# Approximate values from a learned model for possibly hypothetical materials

With ML-HSE06 hybrid DFT, we obtain for a Mg dopant on a Ga site in KAc2ZnGa4Sb5Te3 [P1] (remark: further charges may be stable) an acceptor level (0/−1) above E_v of 0.03 eV.